Calculated results with some random noise added

- zinc-blende InP, phosphorus on the indium site adjacent to phosphorus-site selenium: approximate hybrid DFT (HSE06) double donor level (2+/+) above Ev 0.08 eV
- monoclinic Ga2O3, vacant gallium site adjacent to a hydrogen interstitial defect: approximate hybrid DFT (HSE06) (remark: v_Ga–H_i can rearrange into a lower defect) double acceptor level (-/2-) above Ev 2.94 eV
- InGaZnO4 (indium gallium zinc oxide) (space group P2/m), oxygen–zinc divacancy, chemically ordered alloy: approximate hybrid DFT (HSE06) donor level (+/0) above Ev 0.61 eV
- HfO2 (space group Pca21), C on O's site next to F on O's site: approximate hybrid DFT (HSE06) transition level (+/-) above Ev 2.82 eV
- wurtzite GaN (space group P63mc), Fe on Ga's site next to interstitial Be: approximate hybrid DFT (HSE06) double donor level (2+/+) above Ev 1.17 eV
- theta-Al2O3, aluminum-site gallium adjacent to aluminum-site magnesium: approximate hybrid DFT (HSE06) donor level (+/0) above Ev 0.48 eV
- 3C-GaP, gallium-site magnesium adjacent to a vacant gallium site: approximate hybrid DFT (HSE06) (remark: Mg_Ga–v_Ga(-1) can rearrange into a lower defect; Mg_Ga–v_Ga can rearrange into a lower defect) double acceptor level (-/2-) above Ev 0.41 eV
- HfO4Si (space group I41/amd), hafnium–oxygen divacancy: approximate hybrid DFT (HSE06) (remark: the host may rearrange around v_Hf–v_O(+2)) transition level (2+/0) above Ev 1.43 eV
- ordered Hf0.5Zr0.5O2 (space group Pc), hafnium-site yttrium adjacent to a vacant oxygen site, chemically ordered alloy: approximate hybrid DFT (HSE06) donor level (+/0) above Ev 3.34 eV
- 3C-CSi, hydrogen interstitial defect adjacent to a hydrogen interstitial defect: approximate hybrid DFT (HSE06) transition level (2+/0) above Ev 0.18 eV
- alpha-quartz O2Si (space group P3221), silicon-site aluminum adjacent to a potassium interstitial defect: approximate hybrid DFT (HSE06) donor level (+/0) above Ev 0.44 eV
- cubic CaF2, calcium-site yttrium adjacent to calcium-site yttrium: approximate hybrid DFT (HSE06) (remark: the host may rearrange around Y_Ca–Y_Ca(0); the host may rearrange around Y_Ca–Y_Ca(-1)) acceptor level (0/-) above Ev 9.14 eV
- cubic O3Y2, yttrium-site zinc: approximate hybrid DFT (HSE06) acceptor level (0/-) above Ev 0.78 eV
- cubic AsB (space group F-43m), vacant boron site adjacent to a hydrogen interstitial defect: approximate hybrid DFT (HSE06) (remark: at or just beyond a band edge in HSE06) donor level (+/0) above Ev 0.39 eV
- diamond (C), tin at a substitutional site adjacent to interstitial carbon: approximate hybrid DFT (HSE06) (remark: Sn_C–C_i(+1) may not be converged; Sn_C–C_i(0) may not be converged) donor level (+/0) above Ev 0.74 eV
- diamond cubic Si, tin at a substitutional site adjacent to a chlorine interstitial defect: approximate hybrid DFT (HSE06) (remark: Sn_Si–Cl_i(+1) is lower with its parts further apart) donor level (+/0) above Ev 0.76 eV
- 2H-MoS2 (space group P63/mmc), sulfur-site selenium adjacent to a vacant sulfur site: approximate hybrid DFT (HSE06) (remark: Se_S–v_S(-1) has its parts in two layers) acceptor level (0/-) above Ev 0.71 eV
- MgO (space group Fm-3m), Na on Mg's site next to Na on Mg's site: approximate hybrid DFT (HSE06) acceptor level (0/-) above Ev 0.55 eV
- m-O2Zr, zirconium-site titanium adjacent to a vacant oxygen site: approximate hybrid DFT (HSE06) double donor level (2+/+) above Ev 3.27 eV
- Si2N2O (space group Cmc21), B on Si's site next to a vacancy of N: approximate hybrid DFT (HSE06) (remark: B_Si–v_N(+2) can rearrange into a lower defect; B_Si–v_N can rearrange into a lower defect) transition level (2+/0) above Ev 1.24 eV
- wurtzite AlN (space group P63mc), S on N's site next to Si on Al's site: approximate hybrid DFT (HSE06) donor level (+/0) above Ev 4.32 eV
- bixbyite In2O3 (space group Ia-3), indium-site molybdenum adjacent to a hydrogen interstitial defect: approximate hybrid DFT (HSE06) transition level (4+/3+) above Ev 1.44 eV
- 2H-S2W, vacant tungsten site: approximate hybrid DFT (HSE06) acceptor level (0/-) above Ev 0.24 eV
- BN (space group F-43m), C on N's site next to C on N's site: approximate hybrid DFT (HSE06) donor level (+/0) above Ev 0.45 eV